Neither calculated nor measured, every value below is a machine-learned model's estimate of what the named method would find. Some random noise has been added.

Evaluating the bulk-to-interface segregation energy for substitutional C at the SiGe(110) face beneath a layer of Pt₂Si (remark: an idealized interface) with ML-estimated r2SCAN meta-GGA gives 0.95 eV.
For a system consisting of interstitial N in the interfacial region of Be/Ge(111) (remark: an idealized interface), the ML-estimated r2SCAN meta-GGA interface segregation energy (lowest-energy interface site minus semiconductor bulk site) is -2.0 eV.
What does ML-estimated r2SCAN meta-GGA give for the segregation energy (best interface site versus semiconductor bulk, negative values favour pile-up) of Ga on a host lattice site at the interface between RhGa and Si(001) (remark: an idealized interface)? -1.0 eV.
The dopant segregation energy (best interface site relative to the semiconductor interior, negative if the interface is preferred) for an interstitial Mo atom at the interface of a-La₀.₆Al₀.₄O₁.₅ on Ge(001) (remark: an idealized interface; a learned potential made the glass), according to ML-estimated r2SCAN meta-GGA, is -3.3 eV.
The ML-estimated r2SCAN meta-GGA prediction for the segregation energy of S substituting for Ge at the plane of contact between Tl (hcp) and Ge(001) (remark: an idealized interface) is -2.3 eV.
For the bulk-to-interface segregation energy of Al occupying one Ge site at the boundary between Ge(001) and a film of a-SiO₂ (remark: an idealized interface; a learned potential made the glass), ML-estimated r2SCAN meta-GGA yields -2.2 eV.
The minimum segregation energy (interface minus semiconductor interior, at the most favourable site) obtained with ML-estimated r2SCAN meta-GGA for interstitial Cu where a-Ti₀.₆Zn₀.₄O₁.₆ meets SiGe(001) (remark: an idealized interface; a learned potential made the glass) is -1.16 eV.
As for an interstitial vanadium atom at the interface of ScB₁₂ on Si(001) (remark: an idealized interface), the best-site segregation energy (interface minus semiconductor interior) with ML-estimated r2SCAN meta-GGA comes out at about -3.1 eV.
In the case of Pd at an interstitial site at the interface that SiGe₃(001) forms with a-Ta₀.₈Zr₀.₂O₂.₄ (remark: an idealized interface; a learned potential made the glass), the solute segregation energy (energy with the dopant at its preferred interface site less that with it in the semiconductor) from ML-estimated r2SCAN meta-GGA is 0.3 eV.
The entry for Ni at an interstitial site sitting between the Mo₃Si film and the Si(110) surface (remark: an idealized interface) records the ML-estimated r2SCAN meta-GGA segregation energy as -2.2 eV.
